Properties predicted by machine learning for materials that may not exist

Cu(001) on Y2O3(110) (bixbyite structure) was studied in ML-r²SCAN+rVV10 with HSE06 band edges, where its φBn equals 2.30 eV.
Cr (110)/CaMoO4 (112) (scheelite structure) was studied in ML-r²SCAN+rVV10 with HSE06 band edges, where its φBn equals 0.56 eV.
Within ML-r²SCAN+rVV10 with HSE06 band edges, In (101)/LaInO3 (001) (orthorhombic perovskite structure) is found to have a φBn of 1.37 eV.
Within ML-r²SCAN+rVV10 with HSE06 band edges, Cd (0001)/HfSiO4 (101) (zircon structure) is found to have a φBn of 3.31 eV.
Within ML-r²SCAN+rVV10 with HSE06 band edges, Cu(001) on Li3PO4(110) (lithiophosphate structure) is found to have a φBn of 4.46 eV.
Within ML-r²SCAN+rVV10 with HSE06 band edges, Al (001)/LiF (001) (rock salt structure) is found to have a φBn of 5.41 eV.
Within ML-r²SCAN+rVV10 with HSE06 band edges, TiN (001)/Si3N4 (10−10) (β-silicon nitride structure) is found to have a φBn of 3.22 eV.
Within ML-r²SCAN+rVV10 with HSE06 band edges, Cu3Au (111)/HfGeO4 (001) (scheelite structure) is found to have a φBn of 1.84 eV.